Mg2AuHg in Fm-3m, neutral vacancy on the Mg sublattice, Mg-rich growth conditions by ML-r2SCAN -> formation energy 0.73 eV
yttrium monocarbide in Pnma, neutral vacancy on the C sublattice, C-rich growth conditions by ML-r2SCAN -> formation energy 1.27 eV
LiCoMnS4 in Imma, neutral vacancy on the S sublattice, S-rich growth conditions by ML-r2SCAN -> formation energy 1.82 eV
La2RhIn8 in P4/mmm, neutral vacancy on the La sublattice, La-rich growth conditions by ML-r2SCAN -> formation energy 3.05 eV